crystal, symmetry, system, functional, remark, result
Nb3Ir in contact with BeTe(110), -, -, ML-r²SCAN, -, interface energy 1.2 J/m2
GaScP2, P3_221, interstitial Ar (Ar_i), "an ML model of the study of a defect (r2SCAN, against HSE06's band edges)", further charges may be stable, defect formation energy at mid-gap under the most favorable growth conditions 4.6 eV
LiNdGe2, Pnma, (001) surface, ML-r²SCAN, -, surface energy γ 0.9 J/m2
CuZn2AlSe4, I-42m, Cu antisite on the Zn site (Cu_Zn), ML-DD-RSH-CAM, further charges may be stable, ε(0/-1) − Ev 1.4 eV
NdInWO6, P-31c, (10-10) surface, ML-r²SCAN, 4f levels left out, ionization potential (IP) 6.5 eV
"a-Sb-Si-Ga (34 at.% Si and 21 at.% Ga, balance Sb)", -, -, ML-r2SCAN+rVV10, a learned potential made the glass, formation energy 0.1 eV atom⁻¹
La(111) on ScN(001) (rock salt structure), -, -, ML-r2SCAN+rVV10, this method failed a lab check, interface separation energy 1.5 J/m2
amorphous aluminum indium tungsten tin oxide (Al0.39In0.34W0.14Sn0.13O1.775), -, -, ML-r²SCAN, a learned potential made the glass, static relative permittivity 13
amorphous Al53La25Ge22 oxide, -, -, ML-r2SCAN with HSE06's shift, a learned potential made the glass; this method failed a lab check, predicted Tauc band gap 5.6 eV
a-SiO2/a-HfO2 interface with Tc–Ba oxide interlayer (cation ratio 75:25), -, -, ML-r²SCAN, a learned potential made the glass; this method failed a lab check; the HfO2 is largely crystalline, ΔVth -0.65 V
BaCdAs2O7, P-1, "(010) surface, from the bulk band edges", ML-HSE06, -, ionization potential (IP) 8.2 eV
Fm-3m SrS(100)/P-3m1 Ho2O2Se(0001), -, -, ML-r2SCAN+rVV10, this method failed a lab check, work of separation per unit area 0.6 J/m2